Surrogate-model predictions (not first-principles results):

When CaLaCu4 (Immm) is calculated with ML-r2SCAN meta-GGA, the optical dielectric constant (real part, 633 nm) is -9.4. We ran ML-r2SCAN meta-GGA on ordered DyMg0.875Zn0.125AlGe2 (R-3m) and found that its optical dielectric constant (real part, 633 nm) is 14.4. When Y3Zn5PRu2 (Pnma) is calculated with ML-r2SCAN meta-GGA, the optical dielectric constant (real part, 633 nm) is 1.2. When Sr3Mg4Pt4 (P31m) is calculated with ML-r2SCAN meta-GGA, the optical dielectric constant (real part, 633 nm) is -7.1. We ran ML-r2SCAN meta-GGA on NbFeSb2 (Fm-3m) and found that its optical dielectric constant (real part, 633 nm) is 4.4. When WGa2Co (P4/mmm) is calculated with ML-r2SCAN meta-GGA, the optical dielectric constant (real part, 633 nm) is 2.0. We ran ML-r2SCAN+rVV10 on Sr15LaBi12Br4 (Pmm2) and found that its optical dielectric constant (real part, 633 nm) is 10.0. We ran ML-r2SCAN+rVV10 on TeAs2P (Pm) and found that its optical dielectric constant (real part, 633 nm) is 3.6. We ran ML-r2SCAN meta-GGA on YMg2 (P63/mmc) and found that its optical dielectric constant (real part, 633 nm) is -3.3. We ran ML-r2SCAN meta-GGA on ordered Ba0.5Sr0.5MgGa2Au (P4/mmm) and found that its optical dielectric constant (real part, 633 nm) is -7.0. When ordered Ti0.5Zr0.5Ga (P4/mmm) is calculated with ML-r2SCAN meta-GGA, the optical dielectric constant (real part, 633 nm) is 1.9. We ran ML-r2SCAN meta-GGA on Rb2Zn3YF12 (R-3m) and found that its optical dielectric constant (real part, 633 nm) is 1.5. We ran ML-r2SCAN meta-GGA on HfZrMnIr (F-43m) and found that its optical dielectric constant (real part, 633 nm) is 14.2. We ran ML-r2SCAN meta-GGA on TlZr5Se8 (C2/m) and found that its optical dielectric constant (real part, 633 nm) is 4.0. When SrNi3Ag2 (P6/mmm) is calculated with ML-r2SCAN meta-GGA, the optical dielectric constant (real part, 633 nm) is -4.3. We ran ML-r2SCAN meta-GGA on Ca4Sn2C (P3m1) and found that its optical dielectric constant (real part, 633 nm) is 7.7. When PrVZn2Ga (R3m) is calculated with ML-r2SCAN meta-GGA, the optical dielectric constant (real part, 633 nm) is 5.1. We ran ML-r2SCAN meta-GGA on Y3Bi2Ag (P4/mmm) and found that its optical dielectric constant (real part, 633 nm) is 6.5. When Sr2Pd4AgGa3 (P-4m2) is calculated with ML-r2SCAN meta-GGA, the optical dielectric constant (real part, 633 nm) is -10.0. We ran ML-r2SCAN meta-GGA on BaSr4Ca2MgSn4Rh4 (Amm2) and found that its optical dielectric constant (real part, 633 nm) is -0.4. When Ca3Cr4In8O12 (P213) is calculated with ML-r2SCAN meta-GGA, the optical dielectric constant (real part, 633 nm) is 4.7. When selenium monoxide (SeO) (Fm-3m) is calculated with ML-r2SCAN meta-GGA, the optical dielectric constant (real part, 633 nm) is -16.9. When Ti4Ru2PdSb (R-3m) is calculated with ML-r2SCAN meta-GGA, the optical dielectric constant (real part, 633 nm) is 7.5. When Ba5Zn5Ir6Ru4 (Pmm2) is calculated with ML-r2SCAN meta-GGA, the optical dielectric constant (real part, 633 nm) is 1.1.